Surrogate-model predictions

## MgCu2-type ZrW2(100) on a hexagonal NdGa2(10-12) substrate
ML-predicted r2SCAN+rVV10 results
W_sep: 3.62 J/m2

## hexagonal AuSn(0001) on a TaN(10-10) (P-6m2) substrate
ML-predicted r2SCAN+rVV10 results
W_sep: 1.13 J/m2

## zircon TbVO4(110) on a tetragonal LuVO4(110) substrate
ML-predicted r2SCAN+rVV10 results
W_sep: 1.41 J/m2

## TiSi2(001) (Fddd) on a hexagonal close-packed Lu(0001) substrate
ML-predicted r2SCAN+rVV10 results
W_sep: 3.11 J/m2

## cementite-type Cr3C(010) on a cubic LuPd(100) substrate
ML-predicted r2SCAN+rVV10 results
W_sep: 3.98 J/m2

## Pb(111) on top of YAlO3(100)
ML-predicted r2SCAN+rVV10 results
remark: this method failed a lab check: a work of adhesion's change between two substrates
W_sep: 0.6 J/m2

## orthorhombic WP2(010) on a rhombohedral PdCoO2(01-12) substrate
ML-predicted r2SCAN+rVV10 results
W_sep: 1.29 J/m2

## hexagonal Ti2GaC(0001) on a rhombohedral NdAlO3(10-14) substrate
ML-predicted r2SCAN+rVV10 results
remark: this method failed a lab check: work of separation
W_sep: 2.79 J/m2

## orthorhombic Mo2C(010) on a hexagonal TiB2(0001) substrate
ML-predicted r2SCAN+rVV10 results
W_sep: 5.42 J/m2

## CsCl-type HoRh(110) on a monoclinic BaBiO3(10-1) substrate
ML-predicted r2SCAN+rVV10 results
remark: this method failed a lab check: work of separation
W_sep: 3.62 J/m2

## cubic TmAu(111) on a hexagonal Na3As(0001) substrate
ML-predicted r2SCAN+rVV10 results
remark: this method failed a lab check: work of separation
W_sep: 1.33 J/m2

## TiAl(101) on V-ended V3Si(001) (A15 structure)
ML-predicted r2SCAN+rVV10 results
remark: this method has passed no lab check, and failed one on pairs that react
W_sep: 3.82 J/m2

## monoclinic AlNbO4(20-1) on a rhombohedral KPrO2(10-14) substrate
ML-predicted r2SCAN+rVV10 results
W_sep: 0.79 J/m2

## 3C-Ag(100) on a rhombohedral InGaZnO4(11-20) substrate
ML-predicted r2SCAN+rVV10 results
remark: this method failed a lab check: work of separation
W_sep: 1.19 J/m2

## cubic TiW(110) [bcc (110)] on a face-centered cubic Pb(111) substrate
ML-predicted r2SCAN+rVV10 results
W_sep: 2.25 J/m2

## Cu(001) on top of VB(101)
ML-predicted r2SCAN+rVV10 results
remark: this method has passed no lab check, and failed one on pairs that react
W_sep: 3.45 J/m2

## TiAl(101) on top of InTaO4(−111)
ML-predicted r2SCAN+rVV10 results
remark: this method failed a lab check: a work of adhesion's change between two substrates
W_sep: 2.18 J/m2

## CuAu-I-type MnPt(001) on a double perovskite Ca3WO6(001) substrate
ML-predicted r2SCAN+rVV10 results
remark: this method failed a lab check: work of separation
W_sep: 1.91 J/m2

## CdI2-type PdTe2(0001) on an orthorhombic ZrPtGe(001) substrate
ML-predicted r2SCAN+rVV10 results
W_sep: 1.71 J/m2

## hexagonal CuS(0001) on a cubic LiZn(111) substrate
ML-predicted r2SCAN+rVV10 results
W_sep: 1.63 J/m2

## P63/mmc AuSn(10-10) on Fm-3m La(100)
ML-predicted r2SCAN+rVV10 results
W_sep: 2.71 J/m2

## face-centered cubic Pt(111) on a CaCu5-type YCo5(11-21) substrate
ML-predicted r2SCAN+rVV10 results
W_sep: 4.43 J/m2

## Fd-3m YNi2(111) on F-43m SiC(110)
ML-predicted r2SCAN+rVV10 results
remark: this method failed a lab check: work of separation
W_sep: 3.71 J/m2

## cubic LaSn3(100) on a face-centered cubic Pd(111) substrate
ML-predicted r2SCAN+rVV10 results
W_sep: 3.44 J/m2